Surrogate-model predictions

According to estimated r²SCAN+rVV10, Cmcm CrB(111) on I4/mcm CuAl2(110) has a work of separation of 3.19 J m⁻².

At the estimated r²SCAN+rVV10 level, P2_12_12 Pd7Se4(110) on I4_1/a SrMoO4(101) (remark: this method failed a lab check: work of separation) shows a work of separation of 0.71 J m⁻².

According to estimated r²SCAN+rVV10, Pm-3m MgPd(100) on Im-3m Nb(111) has a work of separation of 3.88 J m⁻².

At the estimated r²SCAN+rVV10 level, P6_3/mmc VP(10-10) on Pm-3m TmMg(110) shows a work of separation of 2.76 J m⁻².

According to estimated r²SCAN+rVV10, Pm-3m ScRh3(111) on Pm-3m CuAu3(111) has a work of separation of 3.65 J m⁻².

According to estimated r²SCAN+rVV10, Fm-3m TbAs(100) on I4/mcm Hf2Si(001) has a work of separation of 2.64 J m⁻².

According to estimated r²SCAN+rVV10, R-3m Th3N4(0001) on R-3m LaCuO2(11-20) has a work of separation of 1.05 J m⁻².

At the estimated r²SCAN+rVV10 level, Pnma Ni3B(010) on P63/mmc Pt2B(0001) shows a work of separation of 4.42 J m⁻².